Machine-learning estimates for materials that may not exist (not calculations)

[ML-r2SCAN+rVV10] Co(0001) on Nb2C(01−12) (anti-CdI2 structure) (remark: this method failed a lab check): interfacial cleavage energy = 3.69 J/m^2
[ML-r2SCAN+rVV10] cerium(001)–Ti-terminated 211 MAX-type titanium tin carbide (0001) interface (remark: this method failed a lab check): interfacial cleavage energy = 3.09 J/m^2
[ML-r2SCAN+rVV10] platinum(111)–orthorhombic perovskite-type yttrium orthoaluminate (001) interface (remark: this method failed a lab check): interfacial cleavage energy = 1.55 J/m^2
[ML-r2SCAN+rVV10] iron(110)–orthorhombic perovskite-type lanthanum gallate (100) interface (remark: this method failed a lab check): interfacial cleavage energy = 2.01 J/m^2
[ML-r2SCAN+rVV10] zinc(0001)–titanium disilicide (111) (C54 type) interface (remark: this method failed a lab check): interfacial cleavage energy = 1.36 J/m^2
[ML-r2SCAN+rVV10] zirconium(0001)–zircon-type yttrium phosphate (100) interface (remark: this method failed a lab check): interfacial cleavage energy = 1.33 J/m^2
[ML-r2SCAN+rVV10] copper(111)–Fe2P-type palladium silicide (11−21) interface (remark: this method failed a lab check): interfacial cleavage energy = 3.06 J/m^2
[ML-r2SCAN+rVV10] cobalt(0001)–fluorite-type strontium fluoride (111) interface (remark: this method failed a lab check): interfacial cleavage energy = 0.50 J/m^2